Within ML-DFT (r2SCAN), a (11-3)-oriented La2ScFeCo2B12 surface (P1) is found to have a WF of 3.72 eV.